At the ML-HSE06 level, WOBr$_4$ (I4) shows a refractive index of 2.35. According to ML-r2SCAN, ZnRh$_2$Ti (P4/mmm) has an absorption of a small sphere in water (700 to 1350 nm) of 3.39 μm²/μm³. At the ML-r²SCAN+U level, Ni$_2$As$_2$O$_7$ (C2/c) shows a largest atomic moment of 1.73 μB. According to ML-r2SCAN, Au$_7$Rh$_2$Sn$_3$ (R3) has an absorption of a small sphere in water (400 to 700 nm) of 15.7 μm²/μm³. According to ML-r2SCAN, MgLa$_4$ (I4/m) has an absorption of a small sphere in water (700 to 1350 nm) of 3.28 μm²/μm³. According to ML-r²SCAN+rVV10 shifted to the HSE06 gap, Bi$_3$SnCo$_4$In$_2$Nb$_4$K (I-42d) has a refractive index at long wavelengths of 4.38. According to ML-r2SCAN, K$_2$PtFeC$_6$N$_6$ (Fm-3m) has a distance to the next conduction band of its spin of 0.00 eV. According to ML-r2SCAN, Au$_6$Ti$_2$CrNa$_3$ (C2/m) has a resistivity times mean free path along best axis of 19.6 ×10⁻¹⁶ Ω m². According to ML-r2SCAN, HoTeO$_3$F (Cmc2$_1$) (300 K) has a four phonon percent of heat carrying phonons scattering of 13.7. At the ML-r2SCAN level, TaK$_2$PF$_{12}$ (C2/m) shows an electron mass (along c) of 18.3 m_e. According to ML-r²SCAN+U, Sr2MnDyO6 (P21/c) (remark: 4f moments left out) has a net magnetic moment of 0.267 μB/atom. According to ML-r2SCAN, Au2Ir (I4/mmm) has an interband ε2 (0.5 eV) of 74. At the ML-r2SCAN level, Mo$_2$Al$_{12}$Mg$_{14}$La (Cm) shows a net magnetic moment of 0.000 μB/atom. According to ML-r2SCAN, La2SiO4(CO3) (P-1) has an isochoric specific heat at 298 K of 0.435 J/(g K). According to ML-r²SCAN+SOC, Ca$_2$SbAsF$_4$ (Cmc2$_1$) has a valence spin splitting coefficient α of 0.1270 eV Å. At the ML-r²SCAN+U level, InAlSr$_2$O$_5$ (Fmmm) shows a hole mass (along c) of 1.19 m_e.